Machine-learned estimates follow: all values approximate what the named method would give, and none is a calculation or measurement. Some random noise has been added.

According to surrogate HSE06 hybrid DFT, the complex binding energy (neutral defects, isolated defects minus complex) for the (Wᵢ + Wᵢ) complex in diamond-cubic germanium (Fd3̄m) equals 2.1 eV.
The binding energy for neutral defects (isolated defects minus complex) for F_Si–Sc_Si in diamond cubic Si (Fd-3m, No. 227), according to surrogate HSE06 hybrid DFT, is 3.7 eV.
This section concerns Co_Ge-Sn_Si in zinc-blende Si0.5Ge0.5 (ordered alloy phase), whose complex binding energy for neutral defects (> 0 is attractive) in surrogate HSE06 hybrid DFT is about 0.3 eV.
Using surrogate HSE06 hybrid DFT, we find that the attachment energy (one extra neutral interstitial joining a neutral cluster, positive if bound) for one molybdenum atom in an interstitial position held at a vacancy decorated with four Bi on adjacent substitutional sites in diamond cubic Si (Fd-3m) is 0.39 eV.
Applied to the Li-Ru pair (Li_Ge–Ruᵢ) in germanium, surrogate HSE06 hybrid DFT gives the E_bind for neutral defects (energy cost of separating the pair) as 2.1 eV.
In the case of a single SeSn3V defect in diamond-cubic Ge (Fd-3m), the total association energy (energy released when the vacancy and all dopants come together, all species neutral) from surrogate HSE06 hybrid DFT is 4.2 eV.
The short answer is that the surrogate HSE06 hybrid DFT binding energy (positive if they attract) (between neutral defects) for Br on Ge's site next to Hf on Ge's site in diamond-cubic Ge (Fd-3m) is 2.35 eV.
Modelling the Ca-Mn pair (Ca_Si–Mn_i) in zinc-blende Si0.5Ge0.5 (an ordered alloy) with surrogate HSE06 hybrid DFT, one finds that the association energy (neutral defects, positive means attraction) is 1.9 eV.
Surrogate HSE06 hybrid DFT predicts the attachment energy (one extra neutral interstitial joining a neutral cluster, positive if bound) for the complex formed when an interstitial palladium atom joins a monovacancy with three Al substituted in its first shell in diamond-cubic germanium (No. 227) to be about 2.9 eV.
Surrogate HSE06 hybrid DFT predicts the trap binding energy (last interstitial only, all species neutral, positive if trapped) for interstitial zinc trapped by the vacancy-dopant cluster PV in diamond cubic Si (Fd-3m, no. 227) to be 5.6 eV.
In the case of a defect pair of tin on the silicon site and hydrogen at an interstitial site in zinc-blende Si$_{0.5}$Ge$_{0.5}$ (F-43m, cubic, compositionally ordered alloy), the pair binding energy (positive if bound) for neutral pair from neutral constituents from surrogate HSE06 hybrid DFT is about 0.3 eV.
The surrogate HSE06 hybrid DFT number for the incremental binding energy (separate cluster and interstitial minus the combined complex, all neutral) of one gold atom in an interstitial position attached to a complex of one vacancy and three S on adjoining lattice sites in α-Ge is 2.74 eV.
With exchange and correlation described by surrogate HSE06 hybrid DFT, the binding energy E_b (positive = bound) for neutral defects for the Cr_{i}-Ni_{Ge} complex in germanium is 2.3 eV.
For the copper interstitial attached to a cluster of two B substituted next to a vacancy in Si (remark: all defects neutral), the stepwise interstitial binding energy expected from surrogate HSE06 hybrid DFT is 2.5 eV.
Property: binding energy of the added interstitial; system: the complex formed when the Li_i defect joins a vacancy with one N on neighbouring lattice sites in diamond-cubic Ge (remark: all defects neutral); surrogate HSE06 hybrid DFT value: about 2.2 eV.
For a vacant site bordered by three In and one Al in substitutional positions in diamond-cubic Ge, we find the surrogate HSE06 hybrid DFT total binding energy (fully separated minus clustered, neutral charge states throughout) to be 3.71 eV.
